Machine-learning estimates, not calculations

monoclinic HfO2, Cu on Hf's site next to La on Hf's site by estimated HSE06 (remark: shallow levels aren't counted) -> -3/-4 ionization level above the VBM 3.52 eV
zinc-blende InP in F-43m, Mg_In-Sc_In complex by estimated HSE06 -> complex binding energy with E_F at the conduction band's bottom -0.02 eV
cuprite (Cu2O), F_i defect directly beside S on the O sublattice by estimated HSE06 -> fixed-charge binding energy (q = -1) 0.16 eV
rock-salt MgO, Mn_Mg substitutional defect adjacent to the Na-on-Mg substitution by ML-HSE06 (remark: shallow levels aren't counted) -> -1/-2 level, VBM-referenced 6.31 eV
rhombohedral YOF, +3 state of interstitially diffusing Fe by ML-predicted r2SCAN -> migration energy 2.23 eV
tetragonal GeO2, complex of a single Sc atom replacing Ge and the H_i defect at nearest-neighbour separation by ML-predicted HSE06 (remark: shallow levels aren't counted) -> energy of the +1/0 transition above the valence band top 0.23 eV
Rh in Fm-3m, vanadium migration by the vacancy mechanism, fcc, on Rh's site, paired with a vacancy of Rh by ML-estimated DFT-r2SCAN -> migration barrier 1.68 eV
TaC in Fm-3m, strontium hopping via vacancies, rock-salt, on Ta's site, paired with a vacancy of Ta by ML-predicted r2SCAN -> energy barrier for diffusion (excluding formation) 4.69 eV
bixbyite In2O3, Lu on In's site next to S on O's site by ML-estimated HSE06 (remark: shallow levels aren't counted) -> distance of the +4/+2 level below the conduction band 1.74 eV
CaF2 in Fm-3m, vacancy on the fluorine site beside substitutional gallium on the calcium sublattice by ML-HSE06 (remark: shallow levels aren't counted) -> energy of the -2/-3 transition above the valence band top 9.22 eV
fluorite-type NiSi2, vacancy-assisted Co on Si sites (with V_Si) by ML-predicted r2SCAN -> migration barrier 1.8 eV
hafnon, HfSiO4, nearest-neighbour configuration of Si occupying one O site and Ge occupying one Si site by ML-HSE06 -> binding energy of the -4 complex 0.15 eV